Within ML-r2SCAN meta-GGA, Cr₃Pd [Pm3̄n] is found to have a minimum reflectance of the dip of 48 %.
Within ML-r2SCAN meta-GGA, NbRh₂Au [P6₃/m] is found to have a minimum reflectance of the dip of 58 %.
Within ML-r2SCAN+rVV10, Y₂LaP [I4̄2d] is found to have a minimum reflectance of the dip of 36 %.
Ir₃Mg₄Au₄ [I4̄3m] was studied in ML-r2SCAN meta-GGA, where its minimum reflectance of the dip equals 52 %.
Cu₂SiBi [Fmm2] was studied in ML-r2SCAN meta-GGA, where its minimum reflectance of the dip equals 59 %.
Within ML-r2SCAN meta-GGA, Hf₂₄Os₃₀Ga₁₁ [I4/m] is found to have a minimum reflectance of the dip of 46 %.
Within ML-r2SCAN meta-GGA, Sc₂V₅GaB₂ [P4/mbm] is found to have a minimum reflectance of the dip of 47 %.
Sn5Cu3 [P4/mmm] was studied in ML-r2SCAN meta-GGA, where its minimum reflectance of the dip equals 73 %.